Machine-learning estimates, not calculations

Formula	Space group	System	Method	Remark	Result
beta-gallia	C2/m, no. 12	substitutional Ti impurity at the Ga site adjacent to a substitutional K impurity at the Ga site	ML-DFT-HSE06	shallow levels aren't counted	(+/2+) CTL above the VBM 0.33 eV
bromellite (beryllia)	-	substitutional Li impurity at the Be site adjacent to a substitutional Ga impurity at the O site	estimated DFT-HSE06	-	pair binding energy ($\mathrm{Ga_{O}}$ (q = +2) + $\mathrm{Li_{Be}}$ (q = -1) → ($\mathrm{Ga_{O}}$–$\mathrm{Li_{Be}}$) (q = +1), positive = bound) 2.39 eV
alpha-aluminium oxide	R-3c, no. 167	substitutional Mo impurity at the Al site adjacent to a substitutional Mg impurity at the Al site	ML-predicted DFT-HSE06	shallow levels aren't counted	(-/0) CTL below the CBM 3.27 eV
bixbyite indium sesquioxide	-	I interstitial migration, +1 charge state	ML-DFT-r2SCAN	-	migration barrier 1.19 eV
2H-molybdenum(IV) sulfide	-	interstitial N adjacent to interstitial F	surrogate DFT-HSE06	shallow levels aren't counted	(2-/-) CTL below the CBM 0.1 eV
InGaZnO4	P2/m	Ti on In's site next to a vacancy of Zn, an ordered alloy	ML-DFT-HSE06	shallow levels aren't counted	(+/2+) CTL above the VBM 0.79 eV
o-hafnium dioxide	Pca2$_1$, no. 29	substitutional Sn impurity at the Hf site adjacent to a substitutional Lu impurity at the Hf site	ML-DFT-HSE06	shallow levels aren't counted	(-/0) CTL above the VBM 0.65 eV
cubic Sc2O3	Ia-3	Ni on Sc's site next to interstitial N	surrogate DFT-HSE06	shallow levels aren't counted	(3-/2-) CTL above the VBM 4.56 eV